1. Cr₃Cu₁₀Sb₂V₉ (space group Pm3̄n), single Cr ↔ V site swap, charge: 0: ML-r2SCAN antisite pair formation energy (nearby sites) 0.03 eV
2. CH5PO3N2 (space group P-1), H and C on each other's sites, charge: 0: ML-r2SCAN antisite pair formation energy (nearby sites) 1.01 eV
3. Ge₂O₁₂Sc₃Se (space group Pc), Sc_Se–Se_Sc double antisite, charge: 0: ML-r2SCAN antisite pair formation energy (nearby sites) 1.52 eV
4. Ta2GeC (space group P63/mmc), Ge and Ta on each other's sites, charge: 0: ML-r2SCAN antisite pair formation energy (nearby sites) 5.84 eV
5. AgInMo2O8 (space group P2/c), Ag and In on each other's sites, charge: 0: ML-r2SCAN antisite pair formation energy (nearby sites) 0.80 eV
6. AlBCaO₄ (space group Ccc2), B_Al–Al_B double antisite, charge: 0: ML-r2SCAN+rVV10 antisite pair formation energy (nearby sites) 0.75 eV
7. CoPd₂Te₂ (space group Ibam), Pd_Co–Co_Pd double antisite, charge: 0: ML-r2SCAN antisite pair formation energy (nearby sites) 1.04 eV
8. Zr5PdSb3 (space group P63/mcm), Pd and Sb on each other's sites, charge: 0: ML-r2SCAN antisite pair formation energy (nearby sites) 1.62 eV